Properties predicted by machine learning for possibly hypothetical materials (not calculations).

Nd2Al3Si5 (P2/m) by ML-DFT-r2SCAN (remark: 4f levels left out) => predicted band gap 0.00 eV
Ga2PrSbTe6 (P1, no. 1) by ML-r2SCAN+rVV10 (remark: 4f levels left out) => predicted band gap 1.01 eV
Sr3Ti2O7 (C2/m, no. 12) by ML-r2SCAN+U+rVV10 => predicted band gap 2.52 eV
Rh3PdSn4 (Pm, no. 6) by ML-DFT-r2SCAN => predicted band gap 0.00 eV